Properties predicted by machine learning for real and hypothetical materials.

Formula & Theory & Energy per unit interface area [J m⁻²] \\
\hline
Ru/3C-SiC(100) & ML-r²SCAN & 1.93 \\
ScAu/6H-SiC(0001) & ML-r²SCAN & 1.49 \\
Ca/c-BN(001) & ML-r²SCAN & 2.36 \\
Er$_{5}$Si$_{3}$/Si(100), with F segregation & ML-r²SCAN & -0.59 \\
LuB$_{2}$/6H-SiC(0001) & ML-r²SCAN & 1.19 \\
VPt/BeTe(110) & ML-r²SCAN & 1.12 \\
PtPb$_{4}$/O-terminated diamond(110) & ML-r²SCAN & 1.52 \\
TaGe$_{2}$/InAlAs$_{2}$(110) & ML-r²SCAN & 1.19 \\
YAg/ZnS(001) & ML-r²SCAN & -2.05 \\
IrO$_{2}$/InAlAs$_{2}$(110) & ML-r²SCAN & -4.03 \\
Mg on GaN(0001) & ML-r²SCAN & -0.52 \\
Ni on AlAs(001) & ML-r²SCAN & 0.91 \\
Ti$_{2}$Ga$_{3}$/ZnO(0001) & ML-r²SCAN & -1.92 \\
La$_{2}$Sn$_{5}$/GaSb(100) & ML-r²SCAN & -0.04 \\
YRh$_{5}$/β-Ga$_{2}$O$_{3}$($\bar{2}$01) & ML-r²SCAN & -0.29 \\
ScPd$_{2}$Ga/4H-SiC(000$\bar{1}$) & ML-r²SCAN & 1.42 \\